Machine-learning estimates, not calculations

Q: What does estimated r²SCAN+rVV10 give for a SrPd<sub>5</sub> (11-21)/Cd (0001) junction?
A: The separation work is 2.41 J/m².